Properties predicted by machine learning for materials that may not exist.

BaHf$_{6}$S (R32) | ML-r²SCAN, quasi-harmonic to first order | mean linear thermal expansion coefficient at room temperature from r2SCAN: 8.1 ppm/°C